Machine-learning estimates, not calculations

Calculations on LaMg(110) on Ni3Si(110) with ML-r2SCAN+rVV10 yield an ideal work of separation (W_sep) of 3.7 J m⁻².
Calculations on the interface between Pt3Sn(111) and B-ended MgB2(10−14) with ML-r2SCAN+rVV10 (remark: this method has passed no lab check, and failed one on pairs that react) yield a separation work of 3 J m⁻².
With ML-r2SCAN+rVV10, we obtain for KHgF3(100) on CsCuO(100) an ideal work of separation (W_sep) of 1.3 J m⁻².
With ML-r2SCAN+rVV10, we obtain for I4/mmm TiAl3(001) on Cc Cu2SiS3(010) (remark: this method failed a lab check: work of separation) an ideal work of separation (W_sep) of 1.9 J m⁻².
Calculations on SrTiO3(110) on Ba5Ta4O15(0001) with ML-r2SCAN+rVV10 yield an ideal work of separation (W_sep) of 0.6 J m⁻².
Calculations on Rh(110) on CoSn2(110) with ML-r2SCAN+rVV10 yield an ideal work of separation (W_sep) of 3.7 J m⁻².
With ML-r2SCAN+rVV10, we obtain for KAuO2(001) on cubic ZrO2(111) an ideal work of separation (W_sep) of 0.3 J m⁻².
Calculations on Nb2Se(001) on NbP(001) with ML-r2SCAN+rVV10 yield an ideal work of separation (W_sep) of 3.1 J m⁻².